All results below come from a machine-learned surrogate that estimates what the named method would give; none is a calculation or measurement. Some random noise has been added.

Applied to substitutional Zn on the Si site where ScAl3 meets Si(110) (remark: an idealized interface), ML-r2SCAN gives the interfacial segregation energy as -2.2 eV.
For interstitial Zr at the plane of contact between TiSi2 and Ge(110) (remark: an idealized interface), ML-r2SCAN gives the dopant segregation energy (best interface site relative to the semiconductor interior, negative if the interface is preferred) as about -3.4 eV.
The ML-r2SCAN functional places the segregation energy (best interface site versus semiconductor bulk, negative values favour pile-up) for the Pd_i defect placed at the ScGe-on-Si(110) interface (remark: an idealized interface) at about -1.64 eV.
Density functional theory with ML-r2SCAN puts the segregation energy (negative when the best interface site is more stable than a site inside the semiconductor) for a single Sn atom replacing Si at the buried interface of ScB2-covered Si(001) (remark: an idealized interface) at -0.6 eV.
The interfacial dopant segregation energy obtained with ML-r2SCAN for Te substituting for Si at the buried interface of amorphous Sc0.9Al0.1O1.5-covered Si(001) (remark: an idealized interface; a learned potential made the glass) is about -1.1 eV.
